The numbers that follow are not calculations or measurements: all are machine-learned estimates of what the specified method would give. Some random noise has been added.

Estimated pair binding energy for neutral defects (positive = bound) for a tantalum–titanium defect pair (Taᵢ–Ti_Ge) in Ge (ML-estimated HSE06 hybrid DFT): 1.8 eV.
For reference, the ML-estimated r2SCAN meta-GGA interfacial dopant segregation energy for an extra Ru atom between lattice sites where Ta$_{3}$Sn (relaxed from COD 4123983) meets Si(111) (remark: an idealized interface) is about -2.7 eV.
Turning to an extra Au atom between lattice sites at the SiGe(001) face beneath a layer of Rh$_{2}$Ge (Co2Si type) (remark: an idealized interface), the ML-estimated r2SCAN meta-GGA segregation energy (dopant energy at the best interface site minus that inside the semiconductor) amounts to -2.1 eV.
For Be on Si's site next to Sr on Si's site in diamond cubic Si (Fd-3m), ML-estimated HSE06 hybrid DFT gives the E_bind (neutral pair from neutral constituents, energy released on pairing) as 2.1 eV.
For an extra Cr atom between lattice sites at the interface between a-Hf$_{0.9}$Si$_{0.1}$O$_{1.45}$N$_{0.36}$ and SiGe(001) (remark: an idealized interface; a learned potential made the glass), ML-estimated r2SCAN meta-GGA gives the solute segregation energy (energy with the dopant at its preferred interface site less that with it in the semiconductor) as about -2.1 eV.
According to ML-estimated r2SCAN+rVV10, the impurity-modified work of separation for the Os(0001)/Pt-terminated PtCoO$_{2}$(0001) (delafossite type) boundary decorated with 0.14 ML of Cl (remark: this method has passed no lab check, and failed one on pairs that react) equals about 4.0 J/m2.
For a silicon monovacancy neighboring a vanadium substitutional on germanium in zinc blende SiGe (ordered alloy), the binding energy Eb (positive if bound) for neutral defects expected from ML-estimated HSE06 hybrid DFT is 2.8 eV.
